Estimates, from a fitted model

Columns: ML-estimated band gap [eV]; ML-estimated zero-frequency dielectric constant; ML-estimated formation enthalpy [eV atom⁻¹]
Mo0.2Si0.8S2 (space group P63/mmc) 2.25 7.4 -0.77
B2Ca2MgO4.8Te1.2 3.93 9 -2.70
praseodymium scandium rhodium oxide (Pr2ScRhO6) 2.32 20 -3.14
Cd2CaB2N4 2.64 14 -0.65
TiBa2TeS3 1.01 19 -1.96
dysprosium aluminum sulfide (Dy3AlS6) 2.92 13 -2.10
Br4I2Rb2Te 1.67 10 -1.04
Ge0.08Cd0.92As2 1.02 19 -0.08